Machine-learning estimates, not calculations

Task: estimate the ML-estimated DFT-HSE06 result for As at the O position next to a K interstitial in baddeleyite-type hafnium oxide (remark: shallow levels aren't counted).
Answer: (2+/0) level relative to the valence band maximum 2.22 eV